Estimates, from a fitted model

Columns: ML-estimated E_g [eV]; ML-estimated volume per atom [Å³/atom]; ML-estimated incompressibility [GPa]; ML-estimated enthalpy of formation [eV/atom]
Ba6Al0.2Ga1.8SnSe11 = 2.0, 30.2, 36, -1.69
magnesium mercury sulfide (Mg0.98Hg0.02S) = 5.0, 17.69, 77, -1.71
erbium gallium oxide (Er2GaO4) = 4.8, 13.79, 150, -3.41
Er0.6Ho0.4Ni0.92Sb = 0.16, 20.6, 100, -0.96
Fe4Se8Si = 0.65, 20.4, 52, -0.44
strontium europium gallium telluride (Sr0.95Eu0.05Ga2Te4) = 1.1, 32.8, 26, -0.88
lanthanum iron selenide (La3FeSe6) = 0.78, 25.7, 61, -1.83
Au3F9O9Pd2Sr5 = 2.2, 14.72, 74, -2.15